About these data: all values are estimated by a machine-learned model of the named method and are neither calculated nor measured. Some random noise has been added.

Entry for In(101) deposited over 2.1 atoms/nm² of Cl on FeB-type HfSi(111) (remark: not checked against measurements): ML-predicted r2SCAN relaxed adhesion energy (work per area to split the interface, minimized over which surface keeps the impurity) = 0.7 J/m².
Within ML-predicted r2SCAN, the relaxed interfacial work of separation for Ag(001) on CaF2(111) (fluorite structure) with 9.0 atoms of Cl per square nanometre trapped beneath the film (remark: not checked against measurements) comes to 0.03 J/m2.
Going by ML-predicted r2SCAN, the relaxed work of adhesion for zinc blende-type SiC(110) coated with Ni(001), with O at 12.1 atoms per nm² at the boundary (remark: not checked against measurements) should be 2.5 J/m².
Method: ML-predicted HSE06; property: neutral-pair binding energy (positive when the pair is more stable than its separate neutral parts); structure: the Mo-on-Al substitution with Sb substituting for O as its nearest neighbour in rhombohedral LaAlO3; value: about 0.3 eV.
Within ML-predicted r2SCAN+rVV10, the work of separation (relaxed separated slabs minus the joined interface, per unit area, with the impurity on its preferred side) for an interface holding a sheet density of 1.1e15 B atoms per cm² between Co(0001) and B-type pentoxide-type Ta2O5(100) (remark: this method failed a lab check: a work of adhesion's change between two substrates) comes to 1.35 J/m².
Q: What is the ML-predicted r2SCAN best-site segregation energy for Ti at an interstitial site at the interface between La5Si3 (relaxed from COD 1531377) and Si(001) (remark: an idealized interface)? A: -1.0 eV.
Entry for one Mo atom in an interstitial position at the interface that Si(001) forms with Ir (remark: an idealized interface): ML-predicted r2SCAN bulk-to-interface segregation energy = about -2.00 eV.
For reference, the ML-predicted r2SCAN segregation energy per atom (most stable interface position minus a position inside the semiconductor) for an extra vanadium atom between lattice sites at an interface site in the amorphous Al2Hf2O7/Si(001) stack (remark: an idealized interface; a learned potential made the glass) is -0.9 eV.
For a film of Cu(111) on rock salt-type ZrC(001) with an amount of H equivalent to 1/3 ML at the interface (remark: not checked against measurements), the relaxed work of separation (cost per unit area of detaching the film, with the impurity on the more favourable face) at the ML-predicted r2SCAN level of theory is 1.5 J/m2.
For the YGa6/Si(001) heterointerface hosting the Al_i defect (remark: an idealized interface), the ML-predicted r2SCAN segregation energy is -1.80 eV.
The predicted relaxed separation work for a layer of Sn(100) on a substrate of TaN(10-11) (ε-TaN structure) with Cr at a coverage of 0.83 ML sandwiched between them (remark: this method has passed no lab check, and failed one on pairs that react), using ML-predicted r2SCAN+rVV10, is 3.1 J/m2.
In the case of a pair of adjacent defects in fluorite CeO2 comprising the Fe_i defect and interstitial Ni (remark: all defects neutral), the defect-pair binding energy from ML-predicted HSE06 is 1.2 eV.
In the case of a pair of adjacent defects in monolayer WS2 comprising an extra Zn atom on the monolayer and the Al-on-W substitution, the neutral binding energy (referenced to the two isolated neutral defects, positive if pairing is favoured) from ML-predicted HSE06 is 2.34 eV.
Based on ML-predicted HSE06, the binding energy (energy released when two neutral defects form a neutral pair) for TiO2 (P42/mnm) with one vanadium atom in an interstitial position sitting right next to interstitial O is estimated at 2.75 eV.
